Surrogate-model predictions for materials that may not exist (not calculations).

When Pd5In2Y (1 1 4) (I4/mmm) is calculated with ML-r2SCAN, the ΔE_ads(CO) at the r²SCAN level is -1.5 eV.